* AlAs/AlAs0.75P0.25 on GaAs0.34P0.66(110): ML-HSE06+SOC (remark: this method failed a lab check) valence band offset ΔE_v (positive if lower in AlAs₀.₇₅P₀.₂₅) 0.17 eV
* GaAs₀.₁₂₅P₀.₈₇₅/Si heterojunction grown on Si(110): ML-HSE06+SOC (remark: this method failed a lab check) valence band offset ΔE_v (positive if lower in Si) -0.03 eV
* Zn₀.₁₈₇₅Cd₀.₈₁₂₅Se/Si₀.₆₈₇₅Ge₀.₁₈₇₅Sn₀.₁₂₅ heterojunction grown on Ge(110): ML-HSE06+SOC (remark: this method failed a lab check) valence band offset ΔE_v (positive if lower in Si₀.₆₈₇₅Ge₀.₁₈₇₅Sn₀.₁₂₅) -0.89 eV
* Zn₀.₁₈₇₅Cd₀.₈₁₂₅Se/In₀.₈₁₂₅Al₀.₁₈₇₅As heterojunction grown on InP(110): ML-HSE06+SOC (remark: this method failed a lab check) valence band offset ΔE_v (positive if lower in In₀.₈₁₂₅Al₀.₁₈₇₅As) -0.79 eV